* bcc Ta, dilute P impurity: ML-DFT-r2SCAN solution energy referenced to the solute's elemental chemical potential -0.7 eV